| Compound | Space group | Functional | Highest LO phonon frequency at Γ [cm^-1] |
|---|---|---|---|
| Rb2CuO2 | Immm | ML-DFT (r2SCAN) | 603 |